Machine-learning estimates, not calculations

* rock-salt LiF (100)/monoclinic SrBi2O4 (100) interface: ML-estimated r²SCAN+rVV10 work of separation 0.28 J/m²
* bcc Li (110)/SiO2 (100) [P41212] interface: ML-estimated r²SCAN+rVV10 (remark: this method failed a lab check: work of separation) work of separation 3.05 J/m²
* P63/mmc Tm(0001) on P63/mmc Os(0001): ML-estimated r²SCAN+rVV10 work of separation 4.39 J/m²
* cubic HoTe (100)/orthorhombic CaNb2O4 (100) interface: ML-estimated r²SCAN+rVV10 (remark: this method failed a lab check: work of separation) work of separation 1.11 J/m²